These calculated values have been blurred a little, so none is exact.

As for a Mg-for-Zr substitution (Mg(Zr)) in baddeleyite (ZrO₂) (remark: the host may rearrange around Mg_Zr(+2); the host may rearrange around Mg_Zr(+1)), the transition level below conduction band (+2/+1) with approximate HSE comes out at 5.0 eV.
Approximate PBE0 | a Ge-for-Y substitution (Ge(Y)) in bixbyite Y₂O₃ | transition level above valence band (+1/-1) | about 4.3 eV
The approximate r2SCAN (VASP, relaxed) shift of the electron barrier for Sn for Si in plane 1 (site 1, with 3 Ti and 3 Si as neighbours) at a contact of amorphous Ti0.50Si0.50 on Si, sample 7 is about 0.0 eV.
This section concerns the Ti(112̄0)/monolayer WSi₂N₄ contact (remark: this method failed a lab check: a barrier's change between two contacts, against spectra), whose electron barrier in approximate r2SCAN+rVV10 with HSE06 band edges is 0.3 eV.
As for a Mg–Mg defect pair (Mg(Zr)–Mg(Zr)) in monoclinic ZrO₂ (P2₁/c, #14) (remark: the host may rearrange around Mg_Zr–Mg_Zr(0)), the binding energy (positive if they attract) (Mg_Zr(0) + Mg_Zr(0) → Mg_Zr–Mg_Zr(0)) with approximate r²SCAN comes out at about 1.40 eV.
For a vacancy–Si defect pair (V(Zn)–Si(Ga)) in InGaZnO₄ (P2/m, #10, ordered alloy) (remark: the host may rearrange around v_Zn(0)), we find the approximate HSE binding energy (positive if they attract) (between neutral defects) to be about 2.45 eV.
For a Sn–Sc defect pair (Sn(Ga)–Sc(Ga)) in GaN, the binding energy (positive if they attract) (between neutral defects) at the approximate HSE level of theory is about -0.25 eV.
In approximate r²SCAN, the transition level above valence band (-1/-2) associated with a Nb–Ga defect pair (Nb(Zr)–Ga(Zr)) in monoclinic ZrO₂ is 3.7 eV.
This section concerns a Mg–F defect pair (Mg(Zn)–F(O)) in ZnO, whose binding energy (positive if they attract) (between neutral defects) in approximate HSE is about -0.2 eV.
